{"compound": "La4Ti3O12", "space_group": "R-3", "method": "ML-DD-r2SCANH with spin-orbit coupling", "offset of the lowest direct gap above the band gap computed with DD-r²SCANH [eV]": 0.028}